Values estimated by a neural network for materials that may not exist (not simulated directly)

ML-DFT (r2SCAN) predicts that La8RuRhAu4 in Imm2 has a bulk modulus B of 49 GPa.
ML-DFT (r2SCAN) predicts that monoclinic V4Al7 in C2/m has a bulk modulus B of 116 GPa.
ML-DFT (r2SCAN) gives tetragonal GaPd4 in I4/mmm a bulk modulus B of 171 GPa.
ML-r2SCAN+rVV10 gives orthorhombic Ba2Sr3Mg5Sn10O30 in Pmmm a bulk modulus B of 156 GPa.